1. a-Ge0.21Te0.73Se0.06: ML-r2SCAN+rVV10 (remark: a learned potential made the glass) density 5.35 g/cm³
2. a-Ga0.1Ge0.09Se0.81: ML-r2SCAN+rVV10 (remark: a learned potential made the glass) density 4.33 g/cm³
3. a-Al0.07Te0.44Se0.49: ML-r2SCAN+rVV10 (remark: a learned potential made the glass) density 4.96 g/cm³
4. a-Sn0.52Mg0.28In0.2O1.62: ML-r2SCAN+rVV10 (remark: a learned potential made the glass) density 5.97 g/cm³
5. a-SiNbOxNy (Si:Nb = 90:10, O:N = 34:66): ML-r2SCAN+rVV10 (remark: a learned potential made the glass) density 3.19 g/cm³
6. a-Hf0.7B0.3O1.85: ML-r2SCAN+rVV10 (remark: a learned potential made the glass) density 7.71 g/cm³
7. a-Mg0.53B0.47O1.235: ML-r2SCAN+rVV10 (remark: a learned potential made the glass) density 2.64 g/cm³
8. a-HfAlOxNy (Hf:Al = 67:33, O:N = 34:66): ML-r2SCAN+rVV10 (remark: a learned potential made the glass) density 8.34 g/cm³
9. Fe0.44Nb0.33B0.23 metallic glass: ML-r²SCAN (remark: a learned potential made the glass) density 7.69 g/cm³
10. a-Si0.75Mg0.21P0.04O1.81: ML-r2SCAN+rVV10 (remark: a learned potential made the glass) density 2.39 g/cm³
11. a-Y0.51In0.27W0.22O1.83: ML-r2SCAN+rVV10 (remark: a learned potential made the glass) density 6.17 g/cm³
12. a-Se0.75S0.25: ML-r2SCAN+rVV10 (remark: a learned potential made the glass) density 3.67 g/cm³
13. amorphous Ta63B29P8 oxide: ML-r2SCAN+rVV10 (remark: a learned potential made the glass) density 5.81 g/cm³
14. a-SiZrBOxNy (Si:Zr:B = 78:13:9, O:N = 84:16): ML-r2SCAN+rVV10 (remark: a learned potential made the glass) density 2.69 g/cm³
15. a-La0.88Sc0.12O1.5: ML-r2SCAN+rVV10 (remark: a learned potential made the glass) density 6.01 g/cm³
16. amorphous Zr64La22Sc14 oxide: ML-r2SCAN+rVV10 (remark: a learned potential made the glass) density 5.50 g/cm³